Machine-learning estimates, not calculations

{"formula": "baddeleyite-type HfO₂", "case": "In at the Hf position neighboring a Hf vacancy", "xc": "surrogate HSE06 hybrid DFT", "remark": "shallow levels aren't counted", "transition level above valence band (-3/-5) [eV]": 2.44}
{"formula": "α-GaN", "case": "C interstitial neighboring the Na interstitial", "xc": "estimated HSE06 hybrid DFT", "remark": "shallow levels aren't counted", "transition level below conduction band (0/-1) [eV]": 0.11}
{"formula": "monoclinic ZrO2", "sg": "P21/c", "case": "Cd on Zr's site next to Sr on Zr's site", "xc": "ML-HSE06 hybrid DFT", "remark": "shallow levels aren't counted", "transition level above valence band (-2/-4) [eV]": 2.13}
{"formula": "α-quartz SiO2", "sg": "P3221", "case": "Be on Si's site next to interstitial O", "xc": "estimated HSE06 hybrid DFT", "binding energy (positive if they attract) (Be_Si(0) + O_i(0) → Be_Si–O_i(0)) [eV]": 2.77}
{"formula": "wurtzite BeO", "case": "Ge diffusing interstitially, charge state +2", "xc": "ML-predicted HSE06 hybrid DFT", "migration barrier [eV]": 1.35}
{"formula": "β-Ga2O3", "sg": "C2/m", "case": "interstitial Li next to interstitial O", "xc": "ML-HSE06 hybrid DFT", "remark": "shallow levels aren't counted", "transition level below conduction band (+2/+1) [eV]": 3.21}
{"formula": "sapphire (Al₂O₃)", "case": "S at the O position neighboring Zn at the Al position", "xc": "ML-predicted HSE06 hybrid DFT", "remark": "shallow levels aren't counted", "transition level above valence band (+5/+3) [eV]": 0.23}
{"formula": "3C-CSi", "case": "Al at the Si position neighboring the N interstitial", "xc": "ML-predicted HSE06 hybrid DFT", "binding energy (positive if they attract) (between neutral defects) [eV]": 1.83}